Estimates from a network trained on simulations for known or invented materials

ML-r²SCAN gives Dy3 Eu3 Ni2 Si1 (Immm, No. 71) a plasma energy of 1.7 eV. ML-r²SCAN predicts that Ga2 Hf1 Ti1 (P4/mmm, No. 123) has a plasma energy of 5.0 eV. ML-r²SCAN gives Fe1 Rh3 Sn2 (R-3m, No. 166) a plasma energy of 3.6 eV. ML-r2SCAN+rVV10 gives As1 S3 Te3 Y8 (R-3m, No. 166) a plasma energy of 2.3 eV. ML-r²SCAN predicts that Au1 Ba4 In2 (I4/mmm, No. 139) has a plasma energy of 2.7 eV. ML-r²SCAN predicts that BaLaNi10 (Pmmm) has a plasma energy of 3.5 eV. ML-r²SCAN gives Ag2 Ge1 Rh3 (Cmmm, No. 65) a plasma energy of 4.8 eV. ML-r²SCAN gives LaY3AgPd6Au3 (P-4m2) a plasma energy of 4.1 eV. ML-r²SCAN gives Al4 Be2 Cu1 (Cmcm, No. 63) a plasma energy of 6.0 eV. ML-r²SCAN predicts that Al4 Cu2 La1 Ni1 (R-3m, No. 166) has a plasma energy of 4.7 eV. ML-r²SCAN gives Pt7 Si2 Zr1 (I4/mmm, No. 139) a plasma energy of 4.3 eV. ML-r²SCAN predicts that As3 Ca2 Mg1 N4 (P-4m2, No. 115) has a plasma energy of 3.0 eV. ML-r²SCAN predicts that Ni2 Ru1 Si1 (Immm, No. 71) has a plasma energy of 4.4 eV. ML-r²SCAN gives Eu8Cu2Ni4Ru (Pbcm) a plasma energy of 1.6 eV. ML-r²SCAN predicts that Bi1 Sc2 (I4/mmm, No. 139) has a plasma energy of 2.5 eV. ML-r²SCAN gives Np1 Rh4 Zn3 (P4/mmm, No. 123) a plasma energy of 3.1 eV.